Estimated by a model fitted to DFT

- P6/mmm TiB2(10-11) on P63/mmc Zr(10-10): surrogate r²SCAN+rVV10 work of separation 4.26 J/m2